# Output of a DFT surrogate for possibly hypothetical materials (not first-principles results)

YAg3OBr3Cl (space group P4/nmm) was studied in an ML model of an optimally tuned hybrid with spin-orbit coupling, where its estimated band gap equals 2.89 eV.

Within ML-HSE06, InGe6Se8 (space group R-3) is found to have an estimated band gap of 0.00 eV.

TlCu2PS4 (space group Ama2) was studied in ML-HSE06, where its estimated band gap equals 2.36 eV.

Within ML-HSE06, AlZnAgF6 (space group R3) is found to have an estimated band gap of 4.72 eV.

Within ML-HSE06, SiAs2Se5 (space group P21/c) is found to have an estimated band gap of 2.24 eV.

Within ML-HSE06, IrIn2Nd3SeS2 (space group Imma) (remark: 4f levels left out) is found to have an estimated band gap of 0.00 eV.

Within ML-HSE06, PdYV2O6 (space group Fm-3m) is found to have an estimated band gap of 0.07 eV.

Within ML-HSE06, Cd2AgRb3F9 (space group P-3m1) is found to have an estimated band gap of 0.22 eV.

Within ML-HSE06, Nb3B2S (space group P63/mmc) is found to have an estimated band gap of 0.00 eV.

BaKOCl (space group Pna21) was studied in ML-HSE06, where its estimated band gap equals 3.84 eV.

Within ML-HSE06, SnZn4O5 (space group Pm) is found to have an estimated band gap of 2.05 eV.

Li3YCl6 (space group P21/c) was studied in ML-HSE06, where its estimated band gap equals 6.47 eV.